According to ML-r²SCAN+rVV10, BeCl2 (beryllium dichloride) (R3m) has a formation energy of -1.64 eV per atom.